Estimates for ideal, clean interfaces

- P4/mmm FePt(101) on a Pm-3m TmTl(111) substrate: surrogate r2SCAN+rVV10 W_sep 3.06 J m⁻²
- Fm-3m Al(110) on a P-421m AgYTe2(100) substrate: surrogate r2SCAN+rVV10 (remark: this method failed a lab check: work of separation) W_sep 0.93 J m⁻²
- P4/mmm CuAu(001) on a R-3m Cs2O(10-14) substrate: surrogate r2SCAN+rVV10 (remark: this method failed a lab check: work of separation) W_sep 0.65 J m⁻²
- P63/mmc Sm(0001) on a P63/mmc V2AlC(0001) substrate: surrogate r2SCAN+rVV10 W_sep 3.48 J m⁻²
- Hf(0001) on top of SrO-terminated SrTiO3(001) (cubic perovskite type): surrogate r2SCAN+rVV10 (remark: this method failed a lab check: a work of adhesion's change between two substrates) W_sep 1.53 J m⁻²
- P63/mcm Hf5Si3(0001) on C2/m TaAs2(20-1): surrogate r2SCAN+rVV10 W_sep 2.97 J m⁻²
- F-43m NiMnSb(100) on an I4/mmm Na4OI2(001) substrate: surrogate r2SCAN+rVV10 (remark: this method failed a lab check: work of separation) W_sep 0.55 J m⁻²
- Fm-3m PaN(111) on a P63/mmc MgMoN2(0001) substrate: surrogate r2SCAN+rVV10 (remark: this method failed a lab check: work of separation) W_sep 2.13 J m⁻²
- F-43m CuCl(110) on P63/mmc CuScO2(11-20): surrogate r2SCAN+rVV10 W_sep 0.94 J m⁻²
- R-3 BiI3(01-12) on a Pnma SrTa2O6(100) substrate: surrogate r2SCAN+rVV10 W_sep 0.43 J m⁻²
- Ce(111) on Ga2O3(010) (β-gallia structure): surrogate r2SCAN+rVV10 (remark: this method failed a lab check: a work of adhesion's change between two substrates) W_sep 3.19 J m⁻²
- P63/mmc Ta4AlC3(0001) on a R3m InSe(0001) substrate: surrogate r2SCAN+rVV10 (remark: this method failed a lab check: work of separation) W_sep 1.57 J m⁻²
- R-3m RbTmO2(0001) on R-3m LiRhO2(0001): surrogate r2SCAN+rVV10 W_sep 0.88 J m⁻²
- Al(001) on top of GeO2(110) (rutile structure): surrogate r2SCAN+rVV10 (remark: this method failed a lab check: a work of adhesion's change between two substrates) W_sep 1.44 J m⁻²
- Fm-3m Cu(110) on Cmcm NiB(010): surrogate r2SCAN+rVV10 W_sep 2.92 J m⁻²
- P42/mnm V8N(100) on a P63/mmc Tc(0001) substrate: surrogate r2SCAN+rVV10 W_sep 5.66 J m⁻²
- CuZn(110) on top of WO3(001) (monoclinic tungsten trioxide type): surrogate r2SCAN+rVV10 (remark: this method failed a lab check: a work of adhesion's change between two substrates) W_sep 0.76 J m⁻²
- P-3m1 PdTe2(0001) on a P63/mcm Sc5Si3(0001) substrate: surrogate r2SCAN+rVV10 W_sep 2.4 J m⁻²
- R-3c Ti2O3(01-12) on Im-3m K(110): surrogate r2SCAN+rVV10 W_sep 0.45 J m⁻²
- Pm-3m YZn(100) on a Cmcm Gd3NbO7(010) substrate: surrogate r2SCAN+rVV10 (remark: this method failed a lab check: work of separation) W_sep 1.43 J m⁻²
- P21/m MoTe2(001) on an I41/a BaMoO4(101) substrate: surrogate r2SCAN+rVV10 (remark: this method failed a lab check: work of separation) W_sep 0.29 J m⁻²
- Ga(010) on top of Y-terminated YB2(11−21) (aluminium diboride type): surrogate r2SCAN+rVV10 (remark: this method has passed no lab check, and failed one on pairs that react) W_sep 2.22 J m⁻²
- Pm-3m MgAg(110) on a Cmcm Fe3Al2Si4(010) substrate: surrogate r2SCAN+rVV10 W_sep 2.07 J m⁻²
- P213 CoSi(110) on an Imma BaPbO3(100) substrate: surrogate r2SCAN+rVV10 (remark: this method failed a lab check: work of separation) W_sep 3.38 J m⁻²
- P63/mmc Hf2S(0001) on a Fddd Ag2SeO4(011) substrate: surrogate r2SCAN+rVV10 (remark: this method failed a lab check: work of separation) W_sep 5.78 J m⁻²
- Ce(001) on SiO2(100) (rutile structure): surrogate r2SCAN+rVV10 (remark: this method failed a lab check: a work of adhesion's change between two substrates) W_sep 1.13 J m⁻²
- P63/mmc Zr(0001) on an I41md TaAs(001) substrate: surrogate r2SCAN+rVV10 W_sep 4.47 J m⁻²
- Fm-3m Pd(100) on a P-6m2 GaSe(0001) substrate: surrogate r2SCAN+rVV10 (remark: this method failed a lab check: work of separation) W_sep 1.14 J m⁻²
- P-6m2 WC(10-10) on R-3 NaBiO3(0001): surrogate r2SCAN+rVV10 (remark: this method failed a lab check: work of separation) W_sep 0.39 J m⁻²
- TiN(001) on top of B-terminated YB2(0001) (aluminium diboride type): surrogate r2SCAN+rVV10 (remark: this method has passed no lab check, and failed one on pairs that react) W_sep 3.31 J m⁻²
- Fd-3m LuRh2(110) on Ia-3 Gd2O3(110): surrogate r2SCAN+rVV10 (remark: this method failed a lab check: work of separation) W_sep 2.07 J m⁻²
- Pnnm Pd2B(110) on a Cmcm BaZnOS(110) substrate: surrogate r2SCAN+rVV10 (remark: this method failed a lab check: work of separation) W_sep 1.58 J m⁻²